Estimates for ideal, clean interfaces

| Crystal | Theory | Remark | Work of separation [J/m2] |
|---|---|---|---|
| Fm-3m TiC(100) on P4/mmm BaNb4O6(001) | ML-predicted r2SCAN+rVV10 | - | 2.54 |
| Pt₃Si(101̄) [C2/m]/Rh₂P(110) [Fm3̄m] interface | ML-predicted r2SCAN+rVV10 | - | 3 |
| Ti₅Si₃(101̄0) [P6₃/mcm]/TaNi₂(001) [I4/mmm] interface | ML-predicted r2SCAN+rVV10 | - | 4.62 |
| P4/mmm NbIr(100) on I41/amd Mo2N(001) | ML-predicted r2SCAN+rVV10 | - | 4.02 |
| Ta₂B(001) [I4/mcm]/ZnGeAs₂(100) [I4̄2d] interface | ML-predicted r2SCAN+rVV10 | this method failed a lab check: work of separation | 2.83 |
| P6/mmm VB2(10-11) on P42/mnm RuO2(100) | ML-predicted r2SCAN+rVV10 | - | 2.66 |
| Fe(111) [Im3̄m]/Ti(0001) [P6₃/mmc] interface | ML-predicted r2SCAN+rVV10 | - | 5.25 |
| BaTiSi₃O₉(0001) [P6̄c2]/CdCl₂(0001) [R3̄m] interface | ML-predicted r2SCAN+rVV10 | - | 0.47 |
| YIr₂(111) [Fd3̄m]/V₅Si₃(101) [I4/mcm] interface | ML-predicted r2SCAN+rVV10 | - | 4.41 |
| I4/mmm Mn3Ga(001) on Cmcm ZrSi2(001) | ML-predicted r2SCAN+rVV10 | - | 3.21 |
| Ta₅B₆(010) [Cmmm]/Hf(0001) [P6₃/mmc] interface | ML-predicted r2SCAN+rVV10 | - | 5.6 |
| Ir(111) in contact with rock salt-type HfC(110) | ML-predicted r2SCAN+rVV10 | this method has passed no lab check, and failed one on pairs that react | 4.98 |
| PdCu₃(110) [Pm3̄m]/Lu₂WO₆(101) [P2/c] interface | ML-predicted r2SCAN+rVV10 | this method failed a lab check: work of separation | 1.55 |
| Fm-3m Ag(111) on Fd-3m Ge(110) | ML-predicted r2SCAN+rVV10 | this method failed a lab check: work of separation | 1.75 |
| FePt(001) [P4/mmm]/SnSe(100) [Pnma] interface | ML-predicted r2SCAN+rVV10 | this method failed a lab check: work of separation | 2 |
| Be(0001) in contact with Ga₂O₃(010) (β-gallia type) | ML-predicted r2SCAN+rVV10 | this method failed a lab check: a work of adhesion's change between two substrates | 2.29 |
| InGaP₂(001) [P4̄m2] [zincblende (100)]/Li₂Te(111) [Fm3̄m] interface | ML-predicted r2SCAN+rVV10 | - | 0.7 |
| Th₃N₄(0001) [R3̄m]/GaGeTe(0001) [R3̄m] interface | ML-predicted r2SCAN+rVV10 | - | 0.59 |
| P-3m1 Ti2O(10-10) on R-3m Bi4Se3(0001) | ML-predicted r2SCAN+rVV10 | - | 3.07 |
| GaSe(0001) [P6̄m2]/SnTe(100) [Fm3̄m] interface | ML-predicted r2SCAN+rVV10 | - | 0.27 |
| Be(0001) [P6₃/mmc]/Ta(110) [Im3̄m] interface | ML-predicted r2SCAN+rVV10 | - | 4.42 |
| Ti₅Te₄(110) [I4/m]/W(110) [Im3̄m] interface | ML-predicted r2SCAN+rVV10 | - | 2.38 |
| P63/mmc Be(0001) on P63/mmc MoTe2(0001) | ML-predicted r2SCAN+rVV10 | this method failed a lab check: work of separation | 0.41 |
| Pbcn Mo2C(010) on P63/mmc NiSb(0001) | ML-predicted r2SCAN+rVV10 | - | 4.24 |